# Machine-learning estimates

Calculations on the Mo-terminated MoC(0001)–Sn(100) interface with ML-r²SCAN+rVV10 (remark: this method failed a lab check) yield a work of separation (WoS) of 3.09 J/m². Calculations on a Pd substitutional on Sm in cubic Sm2CdSe4 [Fd-3m, cubic] with ML-r²SCAN with HSE06 band edges (remark: further charges may be stable; 4f levels left out) yield a (0/+) thermodynamic transition level above the valence band edge of 0.50 eV.